Machine-learning estimates, not calculations

Formula, Space group, System, Functional, Remark, Result
cubic Y2O3, -, Sc_Y-W_Y complex, surrogate HSE06, shallow levels aren't counted, ε(0/-1) referenced to the valence band edge 5.04 eV
zinc-blende InP, F-43m, F_P substitutional defect and a single Zn atom replacing In side by side, surrogate HSE06, shallow levels aren't counted, transition level for +1/-1 relative to the VBM 1.33 eV
argutite (GeO2), -, C atom occupying an O site next to a vacant O site, ML-estimated HSE06, shallow levels aren't counted, ε(+4/+2) − E_V 1.24 eV
zinc-blende CdTe, -, complex of an Ag_Cd substitution and Ge replacing a Cd atom, ML-HSE06, shallow levels aren't counted, transition level above valence band (+1/-1) 1.13 eV
monoclinic ZrO2, -, C at an interstitial site and the W-on-Zr substitution side by side, surrogate HSE06, shallow levels aren't counted, energy of the 0/-1 transition above the valence band top 3.68 eV
HfO2, Pca21, P_O-Li_i pair, ML-estimated HSE06, shallow levels aren't counted, "+2/0 level, VBM-referenced 2.46 eV"
wurtzite GaN, -, Zn substituting for Ga next to a Fe interstitial, estimated HSE06, shallow levels aren't counted, energy of the +2/+1 transition above the valence band top 0.43 eV
α-Al2O3, -, nearest-neighbour configuration of the Y_Al substitutional defect and substitutional Fe on the Al site, estimated HSE06, shallow levels aren't counted, +2/+1 thermodynamic level (from VBM) 0.51 eV
β-Si3N4, P63/m, nearest-neighbour pair of the Na_Si substitutional defect and one C atom in place of a host Si atom, ML-HSE06, shallow levels aren't counted, position of the -2/-3 level above the VBM 2.77 eV
HfZrO4, Pc, "substitutional Li on the Hf sublattice next to interstitial Na, an ordered alloy", surrogate HSE06, shallow levels aren't counted, transition level above valence band (+1/0) 0.91 eV
2H-WSe2, -, interstitial H beside Be substituting for W, ML-estimated HSE06, shallow levels aren't counted, transition level above valence band (-2/-3) 1.37 eV
zircon-type ZrSiO4, -, Cr atom at an interstitial site beside a S atom occupying an O site, ML-predicted HSE06, shallow levels aren't counted, transition level above valence band (+5/+3) 0.67 eV
InGaZnO4, P2/m, "substitutional lithium on the gallium sublattice beside silver replacing a zinc atom, an ordered alloy", estimated HSE06, shallow levels aren't counted, position of the -1/-2 level above the VBM 1.28 eV
anatase TiO2, -, Sb substituting for Ti with substitutional Li on the Ti site as its nearest neighbour, surrogate HSE06, shallow levels aren't counted, location of ε(0/-2) above the valence band edge 1.43 eV
β-Ga2O3, C2/m, complex of Ag in place of one Ga atom and substitutional Be on the Ga sublattice, ML-estimated HSE06, shallow levels aren't counted, thermodynamic charge transition level (+1/0) from the valence band 0.77 eV
4H-SiC, P63mc, interstitial C next to interstitial Mn, ML-HSE06, shallow levels aren't counted, +2/+1 charge-state transition energy above the VBM 0.64 eV
bixbyite In2O3, Ia-3, interstitial Mn atom as a nearest neighbour of one Si atom in place of a host O atom, estimated HSE06, shallow levels aren't counted, E(+6/+5) − E_VBM 1.07 eV
2H-WS2, P63/mmc, "Ag in place of one W atom paired with an extra, interstitial H atom", ML-predicted HSE06, shallow levels aren't counted, -1/-2 level relative to the VBM 1.01 eV
CuAu-I ordered InGaAs2, -, "Ti atom occupying a Ga site next to an extra, interstitial As atom, an ordered alloy", ML-estimated HSE06, shallow levels aren't counted, thermodynamic +1/0 level above the valence band 0.46 eV
diamond (C), -, substitutional Si on the C site adjacent to the Ti_C substitutional defect, ML-estimated HSE06, shallow levels aren't counted, "+1/0 level, VBM-referenced 1.98 eV"
fluorite CaF2, -, nearest-neighbor pair of a Na_Ca substitution and a N_F substitution, ML-HSE06, shallow levels aren't counted, transition level above valence band (0/-1) 3.85 eV
silicon, -, Sn_Si-Fe_i pair, ML-HSE06, shallow levels aren't counted, +1/0 thermodynamic level (from VBM) 0.79 eV
MgO, Fm-3m, substitutional Cu on the Mg site paired with Y substituting for Mg at nearest-neighbour distance, surrogate HSE06, shallow levels aren't counted, transition level above valence band (+2/+1) 0.76 eV
wurtzite AlN, P63mc, 1NN complex of O at a site normally held by N with K occupying one Al site, ML-HSE06, shallow levels aren't counted, +2/+1 thermodynamic level (from VBM) 0.13 eV
alpha-quartz SiO2, -, nearest-neighbor pair of Zn substituting for Si and a B atom occupying a Si site, estimated HSE06, shallow levels aren't counted, transition level for +1/0 relative to the VBM 0.23 eV
rhombohedral LaAlO3, R-3c, Hf atom occupying an Al site beside a C atom occupying a La site, ML-predicted HSE06, shallow levels aren't counted, position of the +2/0 level above the VBM 3.28 eV
cuprite Cu2O, -, Ca occupying one Cu site with interstitial C as its nearest neighbour, ML-HSE06, shallow levels aren't counted, +2/+1 level relative to the VBM 0.11 eV
sinoite (Si2N2O), -, missing O atom beside a Mg_Si substitution, estimated HSE06, shallow levels aren't counted, ε(-1/-2) above the valence band maximum 3.49 eV
2H-MoS2, P63/mmc, nearest-neighbour configuration of the O_S substitutional defect and Mg occupying one Mo site, estimated HSE06, shallow levels aren't counted, -2/-3 ionization level above the VBM 1.14 eV
bulk hexagonal BN, -, Si on B's site next to interstitial Ni, estimated HSE06, shallow levels aren't counted, transition level above valence band (+1/0) 3.21 eV
rutile SnO2, P42/mnm, complex of Ag at a site normally held by Sn and K at an interstitial site at nearest-neighbour separation, ML-predicted HSE06, shallow levels aren't counted, ε(-1/-2) referenced to the valence band edge 1.47 eV
HfSiO4, I41/amd, As on Si's site next to F on O's site, estimated HSE06, shallow levels aren't counted, 0/-2 ionization level above the VBM 5.79 eV